# Learned estimates of DFT results for materials that may not exist (not simulated directly)

ML-r2SCAN meta-GGA run on Mg2ZnSe2S [Cm] finished: energy difference between the first and second conduction bands = 1.2 eV
ML-r²SCAN+rVV10 run on Se8H11PO7 [P-1, triclinic] finished: energy difference between the first and second conduction bands = 0.2 eV
ML-r2SCAN meta-GGA run on wurtz-stannite Ag2CdGeS4 finished: energy difference between the first and second conduction bands = 1.1 eV
ML-r2SCAN meta-GGA run on Be2As2O7 [C2/m, monoclinic] finished: energy difference between the first and second conduction bands = 2.6 eV
ML-r²SCAN+rVV10 run on BeIBr [Ima2, orthorhombic] finished: energy difference between the first and second conduction bands = 0.2 eV
ML-r2SCAN meta-GGA run on K3LiRe2O9 [P63/mmc] finished: energy difference between the first and second conduction bands = 0.0 eV
ML-r²SCAN+rVV10 run on Na2MoSe4 [Pnma, orthorhombic] finished: energy difference between the first and second conduction bands = 0.0 eV
ML-r²SCAN+rVV10 run on CaMn2I6 [P21/m] finished: energy difference between the first and second conduction bands = 0.1 eV
ML-r2SCAN meta-GGA run on Ca3TiV2PoO12 [P-1, triclinic] finished: energy difference between the first and second conduction bands = 0.1 eV
ML-r²SCAN+rVV10 run on Tl6SrBr8 [Fm-3m] finished: energy difference between the first and second conduction bands = 0.3 eV
ML-r²SCAN+rVV10 run on Cs3KAg6S5 [P31m] finished: energy difference between the first and second conduction bands = 0.4 eV
ML-r2SCAN meta-GGA run on Li3AcO3 [I-43m, cubic] finished: energy difference between the first and second conduction bands = 0.4 eV
ML-r2SCAN meta-GGA run on Sr3ScCoTe6 [R-3c] finished: energy difference between the first and second conduction bands = 0.0 eV
ML-r²SCAN+rVV10 run on Cd2AlAsS2 [Imm2, orthorhombic] finished: energy difference between the first and second conduction bands = 1.4 eV
ML-r²SCAN+rVV10 run on Suzuki phase Na6MnCl8 finished: energy difference between the first and second conduction bands = 0.2 eV
ML-r2SCAN meta-GGA run on Y2BeAl2O7 [P-421m] finished: energy difference between the first and second conduction bands = 0.8 eV